Rough figures, taken from calculations and perturbed at random.

As for a missing silicon atom in quartz (silica) (P3221, #154), the metastable transition level above valence band (0/-1) with approximate PBE0 comes out at about 4.71 eV.
Applied to InP/In0.625Ga0.375As0.5625P0.4375 on InP(001), approximate HSE06+SOC gives the electron barrier from the first layer into the second as about -0.37 eV.
In the approximate HSE06 hybrid DFT description of a complex of magnesium incorporated on the hafnium sublattice and strontium incorporated on the hafnium sublattice in hafnia (HfO2) (Pca21, #29) (remark: the host may rearrange around Mg_Hf–Sr_Hf(0); the host may rearrange around Mg_Hf(0)), the binding energy (positive if they attract) (between neutral defects) is 1.98 eV.
The predicted conduction offset (film less substrate) for an As2Se3(010)/BeS(110) junction, using approximate r2SCAN+rVV10 with HSE06 band edges, is -0.79 eV.
The transition level below conduction band (+1/0) obtained with approximate HSE06 hybrid DFT for a complex of sulfur incorporated on the arsenic sublattice and silicon incorporated on the gallium sublattice in cubic gallium arsenide is about 0.51 eV.
The migration barrier (along [0 0 1]) that approximate r2SCAN meta-GGA assigns to arsenic diffusing interstitially in rutile tin dioxide (P42/mnm, #136, q=+5) is about 0.94 eV.
With the approximate r2SCAN+rVV10 functional, the unrelaxed work of separation for monolayer h-BN on ZrSiSe works out to about 0.5 J/m².
The approximate r2SCAN+rVV10 with HSE06 band edges result for the electron barrier from the lower sheet into the upper of a vertical Bi2Te2Se/WSi2N4 heterostructure of monolayers is about -2.00 eV.
In the case of a complex of carbon incorporated on the silicon sublattice and a missing germanium atom in zincblende Si0.5Ge0.5 (alloy in an ordered configuration) (remark: C_Si–v_Ge(0) can rearrange into a lower defect; C_Si(0) can rearrange into a lower defect; v_Ge(0) can rearrange into a lower defect), the binding energy (positive if they attract) (between neutral defects) from approximate HSE06 hybrid DFT is about 0.3 eV.
The approximate r2SCAN meta-GGA segregation energy (from the interior of Si0.25Ge0.75) for N in place of Ge or Si at the interface of Ge on Si0.25Ge0.75(001) (0.79×10¹⁴ per cm²) (remark: another sort of site lies lower; the alloy is an ordered stand-in) is -0.1 eV.
For the migration barrier (in all three dimensions) of vacancy-assisted diffusion of substitutional copper on magnesium sites in rocksalt magnesium oxide (Fm-3m, #225, q=-2, unpaired electrons: 1) (remark: The lowest form has the vacancy as far from the guest as the definition allows, so they may repel, and be kept together only by the definition), approximate HSE06 hybrid DFT yields 2.33 eV.
The entry for vanadium migration by the vacancy mechanism in Ta (Im-3m, bcc, on Ta's site, paired with a vacancy of Ta) records the approximate r2SCAN meta-GGA solute-vacancy binding energy (positive if they attract) as about 0.2 eV.
Approximate r2SCAN meta-GGA predicts the top of the highest hop in which the guest moves for vacancy-assisted diffusion of substitutional phosphorus on arsenic sites in zincblende aluminum arsenide (F-43m, #216, q=+1) (remark: The lowest form's or the saddle's largest moves, in the smaller cell and then in HSE06, add up to over 0.8 Å, so HSE06's value is less sure) to be 2.19 eV.
